* zinc blende-structured BN(110) with a NiAl(110) overlayer: ML-r²SCAN+rVV10 (remark: this method failed a lab check) work of separation 1.31 J/m²
* ordered Ge0.5Si0.5S2 (I-4), nitrogen-for-sulfur substitution, defect formation energy minimized over growth conditions: ML-r²SCAN with HSE06 band edges (remark: further charges may be stable) formation energy with Fermi level in mid gap 2.38 eV
* FeIr on amorphous HfO2 with 4.5 O/nm² between them: ML-DFT (r2SCAN) (remark: a learned potential made the glass) unrelaxed work of separation 2.43 J/m²
* VBeCN (P-3m1): ML-DFT (PBEsol) resistivity at 300 K 33.8 μΩ cm
* Ga0.75In0.25As–Ge heterointerface, (001) orientation, at the in-plane lattice constant of In0.0625Al0.9375P: ML-HSE06 + spin-orbit coupling (remark: this method failed a lab check) hole barrier from the first layer into the second -0.51 eV
* Zn2Sb5PdAu (Amm2): ML-r²SCAN+rVV10 energy of formation -0.10 eV per atom
* NaTi2W2N5 (R-3m), (0001) facet: ML-DFT (r2SCAN) adsorption energy of HCOO by r2SCAN -2.70 eV
* BaZnBe2O4 (P-62c): ML-r²SCANh estimated band gap 4.43 eV
* Y8GeSe3S4 (R-3m): ML-r²SCAN+rVV10 bulk modulus 88 GPa
* In0.3125Ga0.6875As0.8125Sb0.1875–Ga0.25In0.75As heterointerface, (001) orientation, at the in-plane lattice constant of In0.25Al0.75As: ML-HSE06 + spin-orbit coupling (remark: this method failed a lab check) electron barrier from the first layer into the second -0.26 eV
* ZnIn2Be8Ge (R-3m): ML-DFT (r2SCAN) shear modulus 49.0 GPa
* Mo2N(001) with a Tl(0001) overlayer: ML-r²SCAN+rVV10 (remark: this method failed a lab check) work of separation 1.64 J/m²
* GaTa3N6 (P-1), nitrogen vacancy: ML-r²SCAN with HSE06 band edges (remark: further charges may be stable) transition level above valence band (+1/0) 2.34 eV
* La3Mg3N5 (P6_3/mmc), (11-22) facet: ML-DFT (r2SCAN) ionization potential 2.79 eV
* Pm-3m FeCo(110) on P-62m Pd2Si(10-10): ML-r²SCAN+rVV10 (remark: this method failed a lab check) work of separation 3.75 J/m²
* hexagonal NbN(10-10)/LaSeF(0001): ML-r²SCAN+rVV10 with HSE06 band edges (remark: this method failed a lab check) electron barrier 1.53 eV